Machine-learning estimates, not calculations

## MgAu(111) on top of Cu(100)
ML-predicted r2SCAN+rVV10 results
work of separation: 2.5 J/m²

## I4/mmm ZrH2(112) on Pm-3m LaZn(110)
ML-predicted r2SCAN+rVV10 results
work of separation: 1.8 J/m²

## film of Al(111) on Nb-terminated Nb2AlC(0001)
ML-predicted r2SCAN+rVV10 results
remark: this method has passed no lab check, and failed one on pairs that react
work of separation: 4 J/m²

## film of TiAl(101) on TiO2-terminated SrTiO3(001)
ML-predicted r2SCAN+rVV10 results
remark: this method failed a lab check: a work of adhesion's change between two substrates
work of separation: 2.2 J/m²